Rough figures, taken from calculations and perturbed at random

cubic Y2O3, Si–Zr complex (Si_Y–Zr_Y)
functional: approximate HSE06
binding energy E_b (energy cost of separating the pair) for (Si_Y–Zr_Y)⁰ from Si_Y⁻¹ + Zr_Y⁺¹: 0.66 eV

α-quartz SiO2 [P3_221], As–Ga complex (As_Si–Ga_Si)
functional: approximate HSE06
binding energy E_b (energy cost of separating the pair) for (As_Si–Ga_Si)⁰ from As_Si⁺¹ + Ga_Si⁻¹: 1.29 eV

cubic diamond (C), Sn–Sn complex (Sn_C–Sn_C)
functional: approximate HSE06
remark: Sn_C–Sn_C(+2) may not be converged
binding energy E_b (energy cost of separating the pair) for (Sn_C–Sn_C)⁺² from Sn_C⁰ + Sn_C⁰ + 2 h⁺: -1.98 eV

zincblende ZnSe, Cl–N complex (Cl_Se–N_Se)
functional: approximate HSE06
binding energy E_b (energy cost of separating the pair) for (Cl_Se–N_Se)⁰ from Cl_Se⁺¹ + N_Se⁻¹: 0.6 eV

diamond cubic Si [Fd-3m], As–Ge complex (As_Si–Ge_Si)
functional: approximate HSE06
binding energy E_b (energy cost of separating the pair) for (As_Si–Ge_Si)⁺¹ from As_Si⁺¹ + Ge_Si⁰: -0.08 eV

2H-AlN, Sc–N complex (Sc_Al–N_i)
functional: approximate HSE06
binding energy E_b (energy cost of separating the pair) for (Sc_Al–N_i)⁻¹ from Sc_Al⁰ + N_i⁻¹: 0.7 eV

2H-WSe2 [P6_3/mmc], Mo–N complex (Mo_W–N_Se)
functional: approximate HSE06
binding energy E_b (energy cost of separating the pair) for (Mo_W–N_Se)⁰ from Mo_W⁰ + N_Se⁰: -0.27 eV

tungstenite (WS2) [P6_3/mmc], Cl–O complex (Cl_S–O_S)
functional: approximate HSE06
binding energy E_b (energy cost of separating the pair) for (Cl_S–O_S)⁺¹ from Cl_S⁺¹ + O_S⁰: 0.03 eV

zincblende SiGe, vacancy–H complex (v_Si–H_i), long-range-ordered alloy
functional: approximate HSE06
binding energy E_b (energy cost of separating the pair) for (v_Si–H_i)⁻¹ from v_Si⁰ + H_i⁻¹: 1.53 eV

ZB GaAs, As–B complex (As_Ga–B_Ga)
functional: approximate HSE06
binding energy E_b (energy cost of separating the pair) for E_F = E_v + E_g/2: 0.18 eV

zinc-blende ZnS [F-43m], vacancy of S next to interstitial H
functional: approximate HSE06
binding energy E_b (energy cost of separating the pair) for (v_S–H_i)⁺¹ from v_S⁰ + H_i⁺¹: 1.65 eV

HfZrO4 [Pc], Sc–Si complex (Sc_Hf–Si_Hf), long-range-ordered alloy
functional: approximate HSE06
remark: some electrons of Sc_Hf–Si_Hf(-3) may be the host's own; some electrons of Si_Hf(-2) may be the host's own
binding energy E_b (energy cost of separating the pair) for (Sc_Hf–Si_Hf)⁻³ from Sc_Hf⁻¹ + Si_Hf⁻²: -0.27 eV

argutite (GeO2), As–N complex (As_Ge–N_O)
functional: approximate HSE06
binding energy E_b (energy cost of separating the pair) for n-type limit, E_F = E_c: 0.64 eV

β-Ga2O3 [C2/m], Be–N complex (Be_Ga–N_O)
functional: approximate HSE06
remark: Be_Ga–N_O(+4) has rearranged away from the named sites; Be_Ga–N_O(+4) may not be converged; the host may rearrange around Be_Ga–N_O(+4)
binding energy E_b (energy cost of separating the pair) for (Be_Ga–N_O)⁺⁴ from Be_Ga⁰ + N_O⁺⁴: 2.36 eV

4H-SiC [P6_3mc], Cl–N complex (Cl_C–N_C)
functional: approximate HSE06
binding energy E_b (energy cost of separating the pair) for (Cl_C–N_C)⁻¹ from Cl_C⁻¹ + N_C⁺¹ + e⁻: 0.13 eV

cubic Sc2O3 [Ia-3], F on O's site next to Mg on Sc's site
functional: approximate HSE06
remark: a level of F_O–Mg_Sc(-2) may be missing
binding energy E_b (energy cost of separating the pair) for (F_O–Mg_Sc)⁻² from F_O⁻¹ + Mg_Sc⁻¹: -0.31 eV

antiferrodistortive SrTiO3, Mg–Sc complex (Mg_Ti–Sc_Ti)
functional: approximate HSE06
remark: sensitive to the host's soft mode; the perfect host can distort, which the reference lacks; Mg_Ti–Sc_Ti(0) has rearranged away from the named sites; the host may rearrange around Mg_Ti–Sc_Ti(0); the host may rearrange around Mg_Ti(0)
binding energy E_b (energy cost of separating the pair) for (Mg_Ti–Sc_Ti)⁰ from Mg_Ti⁰ + Sc_Ti⁻¹ + h⁺: -0.2 eV

HfO2 [Pca2_1], C–Zr complex (C_O–Zr_Hf)
functional: approximate HSE06
binding energy E_b (energy cost of separating the pair) for (C_O–Zr_Hf)⁻² from C_O⁻² + Zr_Hf⁰: -0.05 eV

CuAu-I ordered InGaAs2 [P-4m2], C on As's site next to interstitial H, an ordered alloy
functional: approximate HSE06
binding energy E_b (energy cost of separating the pair) for (C_As–H_i)⁰ from C_As⁻¹ + H_i⁺¹: 1.25 eV

monoclinic ZrO2 [P2_1/c], Ca–Ca complex (Ca_Zr–Ca_Zr)
functional: approximate HSE06
remark: the host may rearrange around Ca_Zr–Ca_Zr(-1); the host may rearrange around Ca_Zr(0)
binding energy E_b (energy cost of separating the pair) for (Ca_Zr–Ca_Zr)⁻¹ from Ca_Zr⁻¹ + Ca_Zr⁰: 0.83 eV

wurtzite GaN [P63mc], C on N's site next to a vacancy of Ga
functional: approximate HSE06
remark: C_N–v_Ga(+4) can rearrange into a lower defect; C_N–v_Ga can rearrange into a lower defect; the host may rearrange around C_N(+3)
binding energy E_b (energy cost of separating the pair) for (C_N–v_Ga)⁺⁴ from C_N⁺³ + v_Ga⁺¹: 6.62 eV

cuprite (Cu2O), Na–H complex (Na_Cu–H_i)
functional: approximate HSE06
binding energy E_b (energy cost of separating the pair) for E_F = E_v + E_g/2: 0.41 eV

hexagonal La2O3 [P-3m1], Al on La's site next to Si on La's site
functional: approximate HSE06
binding energy E_b (energy cost of separating the pair) for Fermi level at the host's own trapped hole's level: -0.06 eV

corundum (Al2O3), C–Zn complex (C_O–Zn_Al)
functional: approximate HSE06
remark: C_O–Zn_Al(-2) is lower with its parts further apart
binding energy E_b (energy cost of separating the pair) for (C_O–Zn_Al)⁻² from C_O⁻¹ + Zn_Al⁻¹: -0.43 eV

β-Si3N4 [P6_3/m], Hf–Hf complex (Hf_Si–Hf_Si)
functional: approximate HSE06
remark: some electrons of Hf_Si–Hf_Si(-3) may be the host's own; some electrons of Hf_Si(-2) may be the host's own
binding energy E_b (energy cost of separating the pair) for (Hf_Si–Hf_Si)⁻³ from Hf_Si⁻² + Hf_Si⁻¹: -0.11 eV

HfSiO4 [I41/amd], vacancy of O next to interstitial H
functional: approximate HSE06
binding energy E_b (energy cost of separating the pair) for (v_O–H_i)⁻³ from v_O⁻² + H_i⁻¹: 0.78 eV

diamond-cubic Ge, N–P complex (N_Ge–P_Ge)
functional: approximate HSE06
binding energy E_b (energy cost of separating the pair) for neutral defects: 0.87 eV

rhombohedral LaAlO3 [R-3c], Hf on Al's site next to N on O's site
functional: approximate HSE06
binding energy E_b (energy cost of separating the pair) for neutral defects: 4.07 eV

wurtzite ZnO, Ag–N complex (Ag_Zn–N_O)
functional: approximate HSE06
remark: the host may rearrange around N_O(+3)
binding energy E_b (energy cost of separating the pair) for (Ag_Zn–N_O)⁺³ from Ag_Zn⁰ + N_O⁺³: 1.38 eV

zincblende GaSb, Si–Zn complex (Si_Sb–Zn_Ga)
functional: approximate HSE06
binding energy E_b (energy cost of separating the pair) for p-type limit, E_F = E_v: -0.77 eV

zincblende InP, Cd–Mg complex (Cd_In–Mg_In)
functional: approximate HSE06
binding energy E_b (energy cost of separating the pair) for (Cd_In–Mg_In)⁻¹ from Cd_In⁻¹ + Mg_In⁻¹ + h⁺: -0.33 eV

periclase (MgO), Na–vacancy complex (Na_Mg–v_Mg)
functional: approximate HSE06
binding energy E_b (energy cost of separating the pair) for (Na_Mg–v_Mg)⁺¹ from Na_Mg⁰ + v_Mg⁺¹: 0.53 eV